Surrogate-model predictions

ML-predicted r²SCAN+rVV10 predicts that P21/m Nb2Se3(10-1) on P-6m2 WC(11-20) has a separation work of 1.75 J/m². ML-predicted r²SCAN+rVV10 gives Ir₄Si₅(001) on top of VB₂(101̄2) a separation work of 4.12 J/m².